These calculated values have been blurred a little, so none is exact

We ran approximate HSE06 on a pair made of O-site C and O-site S in beta-Ga₂O₃ (remark: C_O–S_O(+6) may not be converged; C_O–S_O(+4) may not be converged; the host may rearrange around C_O–S_O(+4); the host may rearrange around C_O–S_O(+6)) and found that its transition level above valence band (+6/+4) is 1.39 eV.
We ran approximate HSE06 on a pair made of Si-site Ge and Si-site vanadium in 4H-CSi (P6₃mc) and found that its binding energy (positive if they attract) (Ge_Si(0) + vanadium_Si(-1) → Ge_Si–vanadium_Si(-1)) is 0.4 eV.
We ran approximate HSE06 on Ru migration by the interstitial mechanism in HfO2 (P21/c) (monoclinic, charge +1, unpaired electrons: 1) and found that its migration barrier (within the (1 0 0) plane) is 2.83 eV.
When a pair made of O-site C and Al-site Zn in sapphire (Al₂O₃) is calculated with approximate HSE06, the binding energy (positive if they attract) (between neutral defects) is 2.48 eV.